formula; symmetry; system; theory; result
BaV₈O₁₆; P-1; (01-1) surface; ML-r2SCAN; workfunction 4.39 eV
Rb₂GeSi₃P₆; C2; temperature: 300; ML-r2SCAN; r2SCAN-BTE orientationally averaged lattice thermal conductivity at 300 K in the isotopically pure limit 1.81 W/m·K